These calculated values have been blurred a little, so none is exact

Within approximate HSE06, one Nb atom in place of a host Zr atom and N substituting for O side by side in monoclinic ZrO2 (P21/c) (remark: N_O–Nb_Zr(+6) may not be converged; N_O–Nb_Zr(+5) may not be converged) is found to have a +6/+5 charge-state transition energy above the VBM of 0.3 eV.
Ge on Al's site next to Hf on Al's site in sapphire (Al2O3) was studied in approximate HSE06 (remark: some electrons of Ge_Al–Hf_Al(-4) may be the host's own; Ge_Al–Hf_Al(-4) may not be converged; the host may rearrange around Ge_Al–Hf_Al(-4)), where its transition level above valence band (-2/-4) equals 8.63 eV.
One C atom in place of a host Si atom as a nearest neighbour of one K atom in an interstitial position in α-quartz SiO2 (P3221) was studied in approximate HSE06 (remark: the host may rearrange around C_Si–K_i(-1)), where its transition level above valence band (0/-1) equals 6.23 eV.
Sr on Hf's site next to Ta on Hf's site in HfO2 (Pca21) was studied in approximate HSE06 (remark: some electrons of Sr_Hf–Ta_Hf(-6) may be the host's own; Sr_Hf–Ta_Hf(-6) may not be converged; Sr_Hf–Ta_Hf(-7) may not be converged; some electrons of Sr_Hf–Ta_Hf(-7) may be the host's own), where its transition level above valence band (-6/-7) equals 5.87 eV.
Si on Al's site next to Y on Al's site in wurtzite AlN (P63mc) was studied in approximate HSE06, where its transition level above valence band (0/-1) equals 5.28 eV.
The B-on-Si substitution in the first coordination shell of a single B atom replacing Si in silicon was studied in approximate HSE06, where its (0/-2) level measured from the valence band maximum equals -0.08 eV.